Estimated by a model fitted to DFT

Compound, Theory, Work of separation [J/m²]
rhombohedral RbYS₂ (101̄4) on orthorhombic CsO (011), ML-r2SCAN+rVV10, 0.23